{"compound": "Ba₃Al₂Ge₄", "space_group": "P31m", "method": "ML-DFT-r2SCAN", "bare plasma frequency ω_pl [eV]": 2.30}
{"compound": "Pt₄Bi₃Sb₅", "space_group": "P1", "method": "ML-DFT-r2SCAN", "bare plasma frequency ω_pl [eV]": 2.14}
{"compound": "SrPd₂Ga", "space_group": "P321", "method": "ML-DFT-r2SCAN", "bare plasma frequency ω_pl [eV]": 3.73}
{"compound": "Ti6Si2Se", "space_group": "P-62m", "method": "ML-DFT-r2SCAN", "bare plasma frequency ω_pl [eV]": 2.12}